{"formula": "RaGe7P10", "sg": "No. 7", "xc": "ML-r2SCAN meta-GGA", "static permittivity": 15}
{"formula": "NaSiSe(SeH)3", "sg": "No. 148", "xc": "ML-r2SCAN+rVV10", "static permittivity": 6.3}
{"formula": "AgBiO2", "sg": "No. 92", "xc": "ML-r2SCAN meta-GGA", "static permittivity": 16}
{"formula": "KUSnS3O3", "sg": "No. 31", "xc": "ML-r2SCAN meta-GGA", "static permittivity": 11}
{"formula": "NaLi3Np2Se6", "sg": "P63mc", "xc": "ML-r2SCAN meta-GGA", "static permittivity": 15}
{"formula": "potassium thioarsenate (K3AsS4)", "sg": "No. 36", "xc": "ML-r2SCAN and r2SCAN+rVV10", "static permittivity": 7}
{"formula": "MgZrNi2Sb2", "sg": "No. 122", "xc": "ML-HSE06 hybrid DFT", "static permittivity": 22}
{"formula": "Tl4Ti3S14", "sg": "No. 148", "xc": "ML-r2SCAN and r2SCAN+rVV10", "static permittivity": 24}
{"formula": "Sn4As3S2N3", "sg": "No. 4", "xc": "ML-r2SCAN and r2SCAN+rVV10", "static permittivity": 17}
{"formula": "ZnC6H2O4N2·2H2O", "sg": "No. 2", "xc": "ML-r2SCAN+rVV10 and HSE06", "static permittivity": 4.9}
{"formula": "Sc2Ca2Se4S", "sg": "No. 156", "xc": "ML-r2SCAN and r2SCAN+rVV10", "static permittivity": 16}
{"formula": "Li3Ca6Y2Si3As10N", "sg": "No. 14", "xc": "ML-r2SCAN meta-GGA", "static permittivity": 19}
{"formula": "ordered Cd0.5Zn0.5S2", "sg": "No. 14", "xc": "ML-HSEsol", "static permittivity": 11}
{"formula": "manganese(II) titanate (MnTiO3)", "sg": "No. 2", "xc": "ML-r2SCAN+U and PBEsol+U", "static permittivity": 23}
{"formula": "Y2TiO5", "sg": "Pnma", "xc": "ML-r2SCAN+rVV10", "static permittivity": 15}
{"formula": "Y2PoSe2", "sg": "No. 71", "xc": "ML-r2SCAN and r2SCAN+rVV10", "static permittivity": 15}
{"formula": "BaSrCuH6O6", "sg": "No. 14", "xc": "ML-r2SCAN+U, with HSE06's ε∞", "static permittivity": 10}
{"formula": "NiBr2·H2O", "sg": "No. 62", "xc": "ML-r2SCAN meta-GGA", "static permittivity": 7}
{"formula": "KAg2AlF6", "sg": "R-3", "xc": "ML-r2SCAN meta-GGA", "static permittivity": 9}
{"formula": "Ra7SrPt8F48", "sg": "No. 215", "xc": "ML-r2SCAN meta-GGA", "static permittivity": 6.1}
{"formula": "CdAl2Te4", "sg": "I-42m", "xc": "ML-HSEsol", "static permittivity": 9}
{"formula": "samarium orthophosphate (SmPO4)", "sg": "No. 180", "xc": "ML-r2SCAN meta-GGA", "static permittivity": 8}
{"formula": "RbPaOCl4", "sg": "No. 12", "xc": "ML-r2SCAN meta-GGA", "static permittivity": 8}
{"formula": "lead monoxide (PbO)", "sg": "No. 19", "xc": "ML-r2SCANh", "static permittivity": 23}
{"formula": "InCrNbO7", "sg": "No. 9", "xc": "ML-r2SCAN meta-GGA", "static permittivity": 17}
{"formula": "K4Hf4SiGeS13", "sg": "R3m", "xc": "ML-r2SCAN and r2SCAN+rVV10", "static permittivity": 17}
{"formula": "C14H11Cl3N4O2", "sg": "P-1", "xc": "ML-r2SCAN+rVV10 and HSE06", "static permittivity": 4.0}
{"formula": "MgZnHgAs6", "sg": "No. 166", "xc": "ML-r2SCAN meta-GGA", "static permittivity": 20}
{"formula": "Ca2BeGe2O7", "sg": "No. 113", "xc": "ML-r2SCAN meta-GGA", "static permittivity": 11}
{"formula": "K4CrCu11P4O22", "sg": "No. 198", "xc": "ML-r2SCAN+U and PBEsol+U", "static permittivity": 10}
{"formula": "La2PuPbSe2O9", "sg": "I212121", "xc": "ML-r2SCAN meta-GGA", "static permittivity": 22}
{"formula": "PbTa4O11", "sg": "No. 13", "xc": "ML-r2SCAN and HSE06", "static permittivity": 44}